Estimated by a model fitted to DFT

film of rhombohedral Bi2Te3(0001) on monoclinic Ag2SiS3(10-1) | ML-r2SCAN+rVV10 | work of separation 0.2 J/m²
film of hcp Er(10-10) on orthorhombic V6Si5(011) | ML-r2SCAN+rVV10 | work of separation 3.2 J/m²
Sc(0001) on ThO2(110) (fluorite structure) | ML-r2SCAN+rVV10 (remark: this method failed a lab check: a work of adhesion's change between two substrates) | work of separation 1.7 J/m²
Ru(0001) on ZrSi2(001) (C49 structure) | ML-r2SCAN+rVV10 (remark: this method has passed no lab check, and failed one on pairs that react) | work of separation 4.3 J/m²
film of rhombohedral RbHoS2(0001) on tetragonal ZnSnP2(110) | ML-r2SCAN+rVV10 | work of separation 0.2 J/m²
P-421c Pd4S(001) on I4/mmm Y2BiO2(101) | ML-r2SCAN+rVV10 | work of separation 2.2 J/m²
P63/mcm Zr5Si3(10-10) on R3m BaTiO3(11-20) | ML-r2SCAN+rVV10 (remark: this method failed a lab check: work of separation) | work of separation 2.4 J/m²
P6/mmm TiB2(10-11) on Pnma IrSi(010) | ML-r2SCAN+rVV10 | work of separation 3.7 J/m²
film of face-centered cubic Pb(111) on cubic NbRuSb(110) | ML-r2SCAN+rVV10 (remark: this method failed a lab check: work of separation) | work of separation 1.8 J/m²
film of orthorhombic AuSn4(001) on cubic C(111) | ML-r2SCAN+rVV10 (remark: this method failed a lab check: work of separation) | work of separation 2.8 J/m²
film of orthorhombic SrZnO2(001) on cubic CoCr2O4(111) | ML-r2SCAN+rVV10 | work of separation 1.8 J/m²
film of rhombohedral KLuS2(10-14) on tetragonal Cu2HgSiTe4(110) | ML-r2SCAN+rVV10 | work of separation 0.5 J/m²
film of CsCl-type VTc(110) on orthorhombic BaAg2(121) | ML-r2SCAN+rVV10 | work of separation 2.1 J/m²
film of B2 SmRh(110) on antifluorite Na2O(111) | ML-r2SCAN+rVV10 (remark: this method failed a lab check: work of separation) | work of separation 1.1 J/m²
Pm-3m BaNbO3(100) on Pm-3m ScPt(111) | ML-r2SCAN+rVV10 | work of separation 2.3 J/m²
P63mc CdBr2(0001) [4H polytype] on I-42d MgGeAs2(110) | ML-r2SCAN+rVV10 | work of separation 0.1 J/m²